Machine-learning estimates, not calculations

## La(111) [Fm-3m] on PbSe(100) [Fm-3m]
ML-r2SCAN+rVV10 results
remark: this method failed a lab check: work of separation
W_sep: 1.74 J/m^2

## Os(0001) [P6_3/mmc] on Sr3V2O8(0001) [R-3m]
ML-r2SCAN+rVV10 results
remark: this method failed a lab check: work of separation
W_sep: 0.92 J/m^2

## Fm-3m Cs2GeF6(111) on R-3 CaSnO3(0001)
ML-r2SCAN+rVV10 results
W_sep: 0.46 J/m^2

## P42/nmc ZrO2(001) on I4/mmm Sr2TiO4(001)
ML-r2SCAN+rVV10 results
W_sep: 0.55 J/m^2